Approximate values: calculated results with some random noise added.

Turning to Ga(i) migration in θ-Al2O3 (1+ charge state), the approximate hybrid DFT (HSE06) migration energy along [0 1 0] amounts to 0.61 eV.
This section concerns vanadium migration by the interstitial mechanism in BN (F-43m, zinc-blende, charge +2, unpaired electrons: 3) (remark: If the spin changes on the way, to 1 unpaired electrons, the barrier in r2SCAN could be as low as 1.42 eV; If the spin changes on the way, to 1 unpaired electrons, the barrier in HSE06 could be as low as 1.44 eV), whose migration barrier for 3D diffusion in approximate hybrid DFT (HSE06) is 2.19 eV.
Density functional theory with approximate hybrid DFT (HSE06) puts the migration barrier for 3D diffusion for Fe(i) migration in bixbyite In2O3 (3+ charge state, unpaired electrons: 5) at about 1.47 eV.
The approximate hybrid DFT (HSE06) prediction for the migration energy along [1 0 0] of Ti(i) migration in ordered ferroelectric Hf0.5Zr0.5O2 (2+ charge state, unpaired electrons: 2) (remark: r2SCAN's barrier changed by +0.37 eV from the smaller supercell to the larger, so it may not be converged in the cell's size; If the spin changes on the way, to 0 unpaired electrons, the barrier in r2SCAN could be as low as 2.49 eV; If the spin changes on the way, to 0 unpaired electrons, the barrier in HSE06 could be as low as 2.69 eV) is about 3.26 eV.
The approximate DFT (r2SCAN) number for the migration energy along [0 0 1] of Mn(i) migration in zircon-type ZrSiO4 (neutral charge state, unpaired electrons: 3) is 0.1 eV.
For Be(i) migration in zinc-blende GaAs (2+ charge state), we find the approximate hybrid DFT (HSE06) migration barrier for 3D diffusion to be 0.68 eV.
Checked the approximate hybrid DFT (HSE06) (0 0 1) in-plane migration barrier for B migration by the interstitial mechanism in InGaAs2 (P-4m2, ordered zinc-blende, charge +1) and got about 0.35 eV.
We consider diffusion of Te-site As via Te vacancies in zinc-blende CdTe (1+ charge state), for which the approximate DFT (r2SCAN) migration barrier for 3D diffusion is about 1.8 eV.
This section concerns B(i) migration in rock-salt MgO (3+ charge state), whose migration barrier for 3D diffusion in approximate hybrid DFT (HSE06) is about 2.29 eV.
Within the approximate hybrid DFT (HSE06) approximation, the (0 0 1) in-plane migration barrier for Cl(i) migration in ordered zinc-blende In0.5Ga0.5As (1+ charge state) takes the value about 1.41 eV.
When diffusion of Ti-site Re via Ti vacancies in rock-salt TiC (remark: The search reached its limit of time before it had tried every likely hop, so a lower path is likelier than usual; The C atoms round a vacancy of Ti can bond to each other in many ways, of which a search meets only some) is treated with approximate DFT (r2SCAN), the migration barrier for 3D diffusion is 4.52 eV.
